Machine-learning estimates, not calculations

| Formula | Functional | Remark | Result |
|---|---|---|---|
| hexagonal MoN(10-11)/orthorhombic PtGe(001) junction | ML-estimated r2SCAN+rVV10 | - | work of separation (WoS) 2.6 J/m² |
| monoclinic Gd3BiO3(100)/cubic CsCl(110) junction | ML-estimated r2SCAN+rVV10 | - | work of separation (WoS) 0.7 J/m² |
| I4/mmm In(110) on Pnma FeB(110) | ML-estimated r2SCAN+rVV10 | - | work of separation (WoS) 1.7 J/m² |
| film of Ni(111) on rutile-structured GeO2(101) | ML-estimated r2SCAN+rVV10 | this method failed a lab check: a work of adhesion's change between two substrates | interfacial cleavage energy 1.9 J/m² |
| hexagonal Ru(10-11)/hexagonal Hf5Si3(10-10) junction | ML-estimated r2SCAN+rVV10 | - | work of separation (WoS) 5.3 J/m² |
| Fm-3m Ir(110) on Pmmn Cu3Sn(100) | ML-estimated r2SCAN+rVV10 | - | work of separation (WoS) 3.9 J/m² |
| P63/mmc Ti2GaN(0001) on P63/mmc Ru2B3(10-11) | ML-estimated r2SCAN+rVV10 | - | work of separation (WoS) 6 J/m² |
| tetragonal MoO2(001)/antifluorite Rh2P(111) junction | ML-estimated r2SCAN+rVV10 | - | work of separation (WoS) 1.9 J/m² |
| fcc Cu(110)/half-Heusler YNiSb(110) junction | ML-estimated r2SCAN+rVV10 | this method failed a lab check: work of separation | work of separation (WoS) 2.6 J/m² |
| P41212 SiO2(101) on R-3c IrF3(0001) | ML-estimated r2SCAN+rVV10 | - | work of separation (WoS) 1.5 J/m² |
| tetragonal Zr2Ni(101)/tetragonal AgLaOS(001) junction | ML-estimated r2SCAN+rVV10 | this method failed a lab check: work of separation | work of separation (WoS) 3 J/m² |
| P63mc ZnS(0001)A [4H polytype] on P63/mmc Li3As(10-10) | ML-estimated r2SCAN+rVV10 | - | work of separation (WoS) 0.8 J/m² |
| monoclinic TaS3(10-2)/half-Heusler NdPdBi(100) junction | ML-estimated r2SCAN+rVV10 | this method failed a lab check: work of separation | work of separation (WoS) 1 J/m² |
| cubic Nb3Sn(111)/orthorhombic Ag3AsS4(010) junction | ML-estimated r2SCAN+rVV10 | this method failed a lab check: work of separation | work of separation (WoS) 3.2 J/m² |
| tetragonal TiH2(101)/rhombohedral ZnSnF6(01-12) junction | ML-estimated r2SCAN+rVV10 | this method failed a lab check: work of separation | work of separation (WoS) 0.8 J/m² |
| film of Pd(001) on MoSi2(110) | ML-estimated r2SCAN+rVV10 | this method has passed no lab check, and failed one on pairs that react | interfacial cleavage energy 4.3 J/m² |